These calculated values have been blurred a little, so none is exact

[approximate HSE06] bixbyite In2O3 [Ia-3], F_O-Si_In complex: defect-pair binding energy for F_O(+1) + Si_In(+1) → F_O–Si_In(+2) = -0.29 eV
[approximate HSE06] wurtzite GaN, Al_Ga-Mn_Ga pair: complex binding energy for total charge +1 = 0.46 eV
[approximate HSE06] HfO2 [Pca21], complex of fluorine on the oxygen site and lanthanum at a hafnium site: energy lowering upon pairing, F_O(+1) + La_Hf(-1) → F_O–La_Hf(0) = -0.14 eV
[approximate HSE06] C [Fd-3m], O substituting for C adjacent to the S-on-C substitution: Fermi-level-dependent binding energy at the valence band's top = 0.83 eV
[approximate HSE06] diamond cubic Si, Au on Si's site next to interstitial C (remark: Au_Si–C_i can rearrange into a lower defect): binding energy (positive if they attract) (Fermi level at the conduction band's bottom) = 1.17 eV
[approximate HSE06] alpha-Al2O3 [R-3c], Ga_Al substitutional defect and substitutional Zn on the Al site on neighbouring sites: defect-pair binding energy for Ga_Al(0) + Zn_Al(+1) → Ga_Al–Zn_Al(+1) = 0.09 eV
[approximate HSE06] wurtzite AlN, Ge occupying one Al site adjacent to the N vacancy: binding energy in the neutral charge state = 3.39 eV
[approximate HSE06] hexagonal La2O3, nearest-neighbor pair of a H_i interstitial and a nitrogen atom occupying an oxygen site: binding energy of the complex formed via N_O(-1) + H_i(-1) → N_O–H_i(-2) = -0.01 eV
[approximate HSE06] rutile SnO2 [P42/mnm], In_Sn substitutional defect paired with an interstitial H atom at nearest-neighbour distance: binding energy (positive if they attract) (between neutral defects) = 2.48 eV
[approximate HSE06] β-Ga2O3 [C2/m], Ge_Ga-N_O pair: neutral complex dissociation energy = 3.24 eV
[approximate HSE06] monoclinic ZrO2 [P21/c], C_O substitutional defect and Ta substituting for Zr on neighbouring sites: equilibrium binding energy at the conduction band's bottom = 0.32 eV
[approximate HSE06] BN [F-43m], C substituting for N paired with a single O atom replacing N at nearest-neighbour distance: binding energy of the neutral pair = 5.17 eV
[approximate HSE06] wurtzite ZnO, Al on Zn's site next to N on O's site: energy lowering upon pairing, Al_Zn(+1) + N_O(-1) → Al_Zn–N_O(0) = 1.33 eV
[approximate HSE06] zinc-blende ZnTe, Al-on-Zn substitution as a nearest neighbour of the H_i defect: energy lowering upon pairing, Al_Zn(+1) + H_i(+1) → Al_Zn–H_i(+2) = -0.48 eV
[approximate HSE06] InGaZnO4 [P2/m], substitutional N on the O site adjacent to a vacancy left by a missing In atom, an ordered alloy (remark: the host may rearrange around v_In(0)): binding energy for N_O(+1) + v_In(0) → N_O–v_In(+1) = 5.04 eV
[approximate HSE06] β-Si3N4, Mg at a Si site paired with an O interstitial (remark: the host may rearrange around Mg_Si–O_i(-4); Mg_Si–O_i(-4) may not be converged; Mg_Si–O_i can rearrange into a lower defect; the host may rearrange around O_i(-2)): binding energy (positive if they attract) (Mg_Si(-2) + O_i(-2) → Mg_Si–O_i(-4)) = -1.07 eV
[approximate HSE06] HfZrO4 [Pc], La_Hf substitutional defect adjacent to substitutional Ti on the Hf site, an ordered alloy (remark: the host may rearrange around La_Hf–Ti_Hf(+2); the host may rearrange around La_Hf(+2); the host may rearrange around Ti_Hf(+2)): complex binding energy with E_F at the host's own trapped hole's level = 0.05 eV
[approximate HSE06] rock-salt MgO, Sc_Mg-V_Mg pair: energy gain upon Sc_Mg(+1) + v_Mg(-1) → Sc_Mg–v_Mg(0) = 0.95 eV
[approximate HSE06] rutile TiO2, vacancy on the O sublattice and a single Nb atom replacing Ti side by side (remark: sensitive to the host's soft mode): binding energy at E_F = the host's own trapped electron's level = -0.23 eV
[approximate HSE06] 4H-SiC, nearest-neighbour pair of a vacant C site and the Ge_Si substitutional defect: charge-conserving binding energy for Ge_Si(0) + v_C(0) → Ge_Si–v_C(0) = 0.69 eV
[approximate HSE06] 2H-MoS2, C_S substitution next to a F_S substitution: binding energy of the neutral pair = 0.93 eV
[approximate HSE06] wurtzite BeO [P63mc], beryllium vacancy beside fluorine replacing an oxygen atom: binding energy associated with F_O(+1) + v_Be(-1) → F_O–v_Be(0) = 1.61 eV
[approximate HSE06] zircon-type HfSiO4, nearest-neighbor pair of Ti replacing a Hf atom and a Si atom occupying a Hf site: binding energy for E_F pinned at mid-gap = 0.31 eV
[approximate HSE06] CuAu-I ordered InGaAs2, Sn on In's site next to a vacancy of Ga, an ordered alloy (remark: Sn_In–v_Ga can rearrange into a lower defect; v_Ga can rearrange into a lower defect): binding energy when E_F lies at the conduction band's bottom = 0.95 eV
[approximate HSE06] rhombohedral LaAlO3, complex of Ca substituting for La and N substituting for O (remark: the host may rearrange around Ca_La–N_O(0)): binding energy, neutral complex from neutral partners = 1.35 eV
[approximate HSE06] diamond-cubic Ge [Fd-3m], aluminum on the germanium site next to aluminum on the germanium site: binding energy (positive if they attract) (Al_Ge(-1) + Al_Ge(-1) → Al_Ge–Al_Ge(-2)) = -0.99 eV